Crystal & Functional & Remark & Result \\
\hline
AlPSb (Sb fraction 0.4375)–In0.625Al0.375As0.125P0.875 heterointerface (substrate: Ge(001)) & ML-HSE06+SOC & this method failed a lab check & valence band lineup (AlP0.5625Sb0.4375 measured from In0.625Al0.375As0.125P0.875) 0.53 eV \\
ZnCdSe (Zn fraction 0.5)–In0.1875Al0.5625Ga0.25As0.875Sb0.125 heterointerface (substrate: InP(001)) & ML-HSE06+SOC & this method failed a lab check & valence band lineup (Zn0.5Cd0.5Se measured from In0.1875Al0.5625Ga0.25As0.875Sb0.125) -0.81 eV \\
CdSe0.9375Te0.0625/InAs0.625P0.375 on GaSb(001) & ML-HSE06+SOC & this method failed a lab check & valence band lineup (CdSe0.9375Te0.0625 measured from InAs0.625P0.375) -0.57 eV \\
In0.75Ga0.25As0.6875P0.3125–In0.5Al0.5As0.8125P0.1875 heterointerface (substrate: InP(001)) & ML-HSE06+SOC & this method failed a lab check & valence band lineup (In0.75Ga0.25As0.6875P0.3125 measured from In0.5Al0.5As0.8125P0.1875) 0.22 eV \\
GaAs0.5P0.5/Zn0.875Cd0.125Se on GaAs(001) & ML-HSE06+SOC & this method failed a lab check & valence band lineup (GaAs0.5P0.5 measured from Zn0.875Cd0.125Se) 0.69 eV \\
GaP–Hg0.3125Cd0.6875S0.0625Se0.9375 heterointerface (substrate: AlAs0.1875P0.8125(001)) & ML-HSE06+SOC & this method failed a lab check & valence band lineup (GaP measured from Hg0.3125Cd0.6875S0.0625Se0.9375) -0.21 eV \\
MgZnO (Mg fraction 0.25)–AlGaN (Al fraction 0.5625) heterointerface (substrate: GaN(10−10)) & ML-HSE06+SOC & this method failed a lab check & valence band lineup (Mg0.25Zn0.75O measured from Al0.5625Ga0.4375N) 0.19 eV \\
Cd0.125Zn0.875O/Al0.625Ga0.375N on GaN(0001) & ML-HSE06+SOC & this method failed a lab check & valence band lineup (Cd0.125Zn0.875O measured from Al0.625Ga0.375N) 0.55 eV \\
InP/AlAs0.75P0.25 on AlAs0.875P0.125(001) & ML-HSE06+SOC & this method failed a lab check & valence band lineup (InP measured from AlAs0.75P0.25) 0.34 eV \\
In0.1875Ga0.8125P0.8125Sb0.1875/Ge on Ge0.9Sn0.1(001) & ML-HSE06+SOC & this method failed a lab check & valence band lineup (In0.1875Ga0.8125P0.8125Sb0.1875 measured from Ge) -0.55 eV \\
ZnCdS (Zn fraction 0.9375)–CdSeTe (Te fraction 0.5) heterointerface (substrate: GaAs0.34P0.66(110)) & ML-HSE06+SOC & this method failed a lab check & valence band lineup (Zn0.9375Cd0.0625S measured from CdSe0.5Te0.5) -1.70 eV \\
InGaAs (In fraction 0.4375)–Al0.5625Ga0.4375As0.875Sb0.125 heterointerface (substrate: GaAs(001)) & ML-HSE06+SOC & this method failed a lab check & valence band lineup (In0.4375Ga0.5625As measured from Al0.5625Ga0.4375As0.875Sb0.125) 0.22 eV \\